Estimated by a model fitted to DFT

compound, space group, system, method, remark, result
wurtzite AlN, P63mc, As on N's site next to Ge on Al's site, ML-predicted HSE06, shallow levels aren't counted, charge-state transition level (3+/2+) referenced to the VBM 0.04 eV
TiC, "Fm-3m, #225", "vacancy-assisted diffusion of substitutional Mg on C sites, rock-salt", estimated r²SCAN, -, migration barrier 4.56 eV